Estimates, from a fitted model

For each compound: ML-estimated θ_D [K]; ML-estimated linear thermal expansion coefficient [10⁻⁶/K]; ML-estimated volume per atom [Å³ per atom]; ML-estimated highest phonon frequency [cm⁻¹]; ML-estimated total thermal conductivity [W/(m K)]
Bi2Cu2O4S2Y: 259 15.1 15.89 560 1.43
Cu4La3: 173 15.5 23.1 170 9.0
V0.32Nb0.68: 290 7.9 16.78 266 24.4
LiSmO2: 413 13.9 12.99 563 2.80
LaRu4Ge12: 362 11.0 17.29 299 2.81
NiTa: 287 8.7 14.27 260 24.8
Ga4Ti3: 413 12.9 15.97 301 17.9
PtFe2: 290 10.0 13.63 251 39.6
Ti5Ni0.39Sb2.61: 332 12.3 18.44 326 3.29
Nb7Si: 328 7.4 17.47 332 11.2
NaAl0.95Ga0.05Ge: 276 23.6 21.9 340 2.66
Co3ZnK6TeSe6: 187 23.4 28.5 292 1.04
Nb0.8Ti0.2: 265 8.4 17.93 223 19.8
MgLi2Ge [Fm-3m]: 463 24.5 16.28 351 3.39
AlLi2Se: 388 21.3 18.18 402 8.7
CuNiSe2: 239 12.2 17.91 244 8.5
Ba2Sb: 160 19.7 41.9 123 1.37
AlMg2AgSe4: 232 5.8 24.9 365 1.03
Zn3Al2Si6O18: 622 1.4 12.40 1126 4.84
V0.92Ti0.08: 381 8.8 14.11 311 15.3
SbS: 202 20.2 25.5 302 1.44
MoTb: 197 8.6 22.2 206 18.7
TlCs3Br6: 104 38.0 41.2 163 0.326
Ta3V2P6Ir10Rh6: 262 8.4 13.96 416 3.34
LaCu0.048Ge0.352Te2: 199 14.7 31.8 188 0.64
MnIn12: 144 26.2 24.9 142 22.7
DyKSe2 [R-3m]: 236 16.3 28.7 183 2.78
Ti3Al0.6In0.4: 429 10.6 17.38 322 5.8
Ba3Eu2Si2N6 [C2/c]: 302 10.9 17.55 864 2.57
IrRu2Sr3O9: 361 9.6 12.35 695 2.20
LaO2: 412 13.3 14.99 689 6.0
SnEuSi3 [I4mm]: 305 12.2 21.5 391 11.8